Estimates for ideal, clean interfaces

We ran ML-predicted r²SCAN+rVV10 on a film of Li(110) on B-terminated ZrB<sub>2</sub>(0001) (remark: this method has passed no lab check, and failed one on pairs that react) and found that its work of separation is 4.38 J/m².